ordered Sn0.75Ge0.25Se in Pm, F_Se by ML-r2SCAN+rVV10 with HSE06 band edges (remark: further charges may be stable) -> transition level above valence band (+1/0) 0.96 eV
Hg2MgZnS4 in I-42m, Nd_Hg by ML-r2SCAN with HSE06 band edges (remark: further charges may be stable; 4f levels left out) -> transition level above valence band (+1/0) 1.87 eV
palladium sulfide in P42/m, dysprosium atom occupying a palladium lattice site by ML-r2SCAN with HSE06 band edges (remark: further charges may be stable; 4f levels left out) -> transition level above valence band (+1/0) 0.81 eV
MgS2 in Pa-3, Br_S by ML-r2SCAN+rVV10 with HSE06 band edges (remark: further charges may be stable) -> transition level above valence band (+1/0) 1.07 eV
SrBi6O4(PO4)4 in P-1, substitutional vanadium on the Bi site by ML-HSE06 (remark: further charges may be stable) -> transition level above valence band (+1/0) 2.17 eV
garnet-type Ca3Zn3Te2O12, Br_O by ML-HSE06 (remark: further charges may be stable) -> transition level above valence band (+1/0) 3.66 eV
La3TaO7 in C2221, W on Ta's site by ML-r2SCAN with HSE06 band edges (remark: further charges may be stable) -> transition level above valence band (+1/0) 3.46 eV
Rb2AlSn2P3 in P31, Se on P's site by ML-r2SCAN with HSE06 band edges (remark: further charges may be stable) -> transition level above valence band (+1/0) 1.12 eV
HgS in F-43m, Br_S by ML-HSE06 (remark: further charges may be stable) -> transition level above valence band (+1/0) 0.39 eV
Lu3InN4 in P2/c, O_N by ML-r2SCAN with HSE06 band edges (remark: further charges may be stable) -> transition level above valence band (+1/0) 2.07 eV
K2TlVO4 in Pmmn, Ta_V by ML-DD-RSH-CAM (remark: further charges may be stable) -> transition level above valence band (+1/0) 1.57 eV
CsBaSiGeAsSe10 in Pm, Si vacancy by ML-r2SCAN+rVV10 with HSE06 band edges (remark: further charges may be stable) -> transition level above valence band (+1/0) 0.45 eV
LaSm3O6 in Cm, O_i by ML-r2SCAN with HSE06 band edges (remark: further charges may be stable; 4f levels left out) -> transition level above valence band (+1/0) 0.69 eV
K3VO3S in P2_1/m, Ba_K by ML-r2SCAN with HSE06 band edges (remark: further charges may be stable) -> transition level above valence band (+1/0) 3.40 eV
Li2Mg2NiH6 in Pnma, V_H by ML-r2SCAN with HSE06 band edges (remark: further charges may be stable) -> transition level above valence band (+1/0) 0.85 eV
SrWO4 in P2_1/c, V_O by ML-r2SCAN with HSE06 band edges (remark: further charges may be stable) -> transition level above valence band (+1/0) 3.97 eV
BiRhSe in P2_13, Br_Se by ML-DD-RSH-CAM (remark: further charges may be stable) -> transition level above valence band (+1/0) 0.60 eV
GeSi3O in P3, Ge_i by ML-HSE06 (remark: further charges may be stable) -> transition level above valence band (+1/0) 0.65 eV
ErCuS2 in Pnma, Mg_Er by ML-DD-RSH-CAM (remark: further charges may be stable; 4f levels left out) -> transition level above valence band (+1/0) 0.25 eV
GeTe in R3m, I on Te's site by ML-r2SCAN+rVV10 with HSE06 band edges (remark: further charges may be stable) -> transition level above valence band (+1/0) 0.72 eV
Ga3AlN4 in Pm, C on N's site by ML-HSE06 (remark: further charges may be stable) -> transition level above valence band (+1/0) 0.38 eV
ZnSc2Te4 in Fd-3m, Zn_Te by ML-r2SCAN with HSE06 band edges (remark: further charges may be stable) -> transition level above valence band (+1/0) 0.49 eV
KCdCl3 in Pnma, In_Cd by ML-HSE06 (remark: further charges may be stable) -> transition level above valence band (+1/0) 3.76 eV
ZnGeF6 in Pca2_1, Cu_i by ML-r2SCAN with HSE06 band edges (remark: further charges may be stable) -> transition level above valence band (+1/0) 5.78 eV